According to ML-r2SCAN meta-GGA, monoclinic V15Ta2As3C10 (space group C2/m) has a reflectance (633 nm) of 56.0 %.